Ag(110)/1L ZrNCl contact by ML-r2SCAN+rVV10 -> work per unit area to rigidly separate the interface 0.47 J m-2
monoclinic Ba₂Zn(PO₄)₂ in P2₁/c by ML-r2SCAN+U (remark: without LO-TO splitting) -> top zone-centre optical mode 1129 cm⁻¹
rhombohedral NbSeBr in R3m by ML-r2SCAN -> heat of formation -1.10 eV per atom
SnF₃(111)/InGaO₃(0001) heterointerface by ML-r2SCAN+rVV10 with HSE06 band edges -> VBO (film − the substrate) 0.82 eV